Machine-learning estimates, not calculations

With surrogate HSE06, we obtain for In on Hf's site next to Li on Hf's site in monoclinic HfO2 (P21/c) (remark: shallow levels aren't counted) a -1/-2 ionization level above the VBM of 1.41 eV.
With surrogate HSE06, we obtain for interstitial O directly beside the C interstitial in alpha-Al2O3 (R-3c) (remark: shallow levels aren't counted) a 0/-1 thermodynamic level (from VBM) of 4.56 eV.
With ML-HSE06, we obtain for C at a site normally held by N in the first coordination shell of one Ta atom in place of a host Si atom in β-Si3N4 (remark: shallow levels aren't counted) a position of the -1/-2 level above the VBM of 5.25 eV.
Calculations on a lithium atom occupying a gallium site paired with substitutional manganese on the gallium sublattice in β-Ga2O3 with ML-HSE06 (remark: shallow levels aren't counted) yield a transition level above valence band (+2/+1) of 0.71 eV.